Estimates for ideal, clean interfaces

We ran ML-estimated r2SCAN+rVV10 on the YbIn(111)/bismuth(01-15) interface and found that its work of separation is 1.3 J/m².
We ran ML-estimated r2SCAN+rVV10 on the cubic lanthanum(111)/Zr3O(0001) interface and found that its work of separation is 2.56 J/m².
When the dititanium nitride (110)/ZrRu(111) interface is calculated with ML-estimated r2SCAN+rVV10, the work of separation is 4.53 J/m².
We ran ML-estimated r2SCAN+rVV10 on the calcium(001)/scheelite-type strontium molybdate (001) interface (remark: this method failed a lab check: a work of adhesion's change between two substrates) and found that its work of separation is 1.06 J/m².
When Pm-3m RbCaF3(110) on P-4m2 Si3Ge(112) [diamond structure (110)] is calculated with ML-estimated r2SCAN+rVV10, the work of separation is 1 J/m².
When the Ba2ZnN2(101)/gadolinium tantalate (010) interface is calculated with ML-estimated r2SCAN+rVV10, the work of separation is 0.45 J/m².
We ran ML-estimated r2SCAN+rVV10 on the LiPb(01-12)/copper(111) interface and found that its work of separation is 1.81 J/m².
We ran ML-estimated r2SCAN+rVV10 on the cubic germanium telluride (111)/cubic hafnium oxide (111) interface and found that its work of separation is 0.46 J/m².
We ran ML-estimated r2SCAN+rVV10 on the RbDyO2(0001)/titanium dioxide (100) [P4_2/mnm] interface and found that its work of separation is 0.45 J/m².
When the lanthanum(001)/molybdenum disilicide-type tungsten disilicide (001) interface is calculated with ML-estimated r2SCAN+rVV10 (remark: this method has passed no lab check, and failed one on pairs that react), the work of separation is 3.28 J/m².
We ran ML-estimated r2SCAN+rVV10 on the lanthanum bismuthide (100)/CsCuO(010) interface (remark: this method failed a lab check: work of separation) and found that its work of separation is 0.54 J/m².
We ran ML-estimated r2SCAN+rVV10 on Fm-3m YP(100) on P4/mmm BaNb4O6(001) and found that its work of separation is 1.71 J/m².